# Properties predicted by machine learning for known or invented materials (not first-principles results)

With ML-r²SCAN+rVV10, we obtain for MgPdBi2 (I4/mmm) an ε″ (interband, 2 eV) of 14.4.

Calculations on Ca7Al2Zn48Sn6 (R-3m) with ML-r²SCAN yield an ε″ (interband, 2 eV) of 33.0.

Calculations on Co12Sr26Ba13 (C2/m) with ML-r²SCAN yield an ε″ (interband, 2 eV) of 11.1.

Calculations on AlZnPdHf (F-43m) with ML-r²SCAN yield an ε″ (interband, 2 eV) of 15.7.

Calculations on Sr2Ru3Al2 (C2/m) with ML-r²SCAN yield an ε″ (interband, 2 eV) of 17.0.

Calculations on Zn9CaGe3 (C2/m) with ML-r²SCAN yield an ε″ (interband, 2 eV) of 32.0.

With ML-r²SCAN, we obtain for Rh6GeBi2 (P-3m1) an ε″ (interband, 2 eV) of 26.2.

With ML-r²SCAN, we obtain for Sn5Al2As (I4/mcm) an ε″ (interband, 2 eV) of 29.2.

With ML-r²SCAN, we obtain for SrFeAlSi2 (I-4m2) an ε″ (interband, 2 eV) of 17.5.

With ML-r²SCAN, we obtain for Ca3Mg (R-3) an ε″ (interband, 2 eV) of 3.85.

With ML-r²SCAN, we obtain for Ga2NiCa5 (Pbam) an ε″ (interband, 2 eV) of 13.2.

With ML-r²SCAN, we obtain for Ga3Tb (I4/mmm) an ε″ (interband, 2 eV) of 36.0.

Calculations on Sn2Ru2BaB (P4/mmm) with ML-r²SCAN yield an ε″ (interband, 2 eV) of 13.3.

Calculations on Cu3MgSc2 (P4/mmm) with ML-r²SCAN yield an ε″ (interband, 2 eV) of 8.9.

With ML-r²SCAN, we obtain for MgPtCa (Imma) an ε″ (interband, 2 eV) of 10.6.

With ML-r²SCAN, we obtain for SrNiPtGe2 (P4/nmm) an ε″ (interband, 2 eV) of 11.9.

Calculations on Au5Pt5La2 (Pmmm) with ML-r²SCAN yield an ε″ (interband, 2 eV) of 22.5.

With ML-r²SCAN, we obtain for Ga3Ir4PbBa2 (P-4m2) an ε″ (interband, 2 eV) of 20.6.

With ML-r²SCAN, we obtain for La2Cr2Si2C (C2/m) an ε″ (interband, 2 eV) of 17.9.

Calculations on AlAu2MgSr (I-4m2) with ML-r²SCAN yield an ε″ (interband, 2 eV) of 10.3.

Calculations on PdRhCa2N (P4/mmm) with ML-r²SCAN yield an ε″ (interband, 2 eV) of 11.3.

With ML-r²SCAN, we obtain for AlZnAu2Sr (I-4m2) an ε″ (interband, 2 eV) of 16.2.

With ML-r²SCAN, we obtain for Sc8As3Se4 (C2/m) an ε″ (interband, 2 eV) of 5.71.

With ML-r²SCAN, we obtain for Ga9In6Gd5C15 (P63/mmc) an ε″ (interband, 2 eV) of 8.4.